orthorhombic VAg2CsSe3S [Ama2], Cd_{Ag}
functional: ML-r²SCAN with HSE06 band edges
remark: further charges may be stable
transition level above valence band (+1/0): 0.8 eV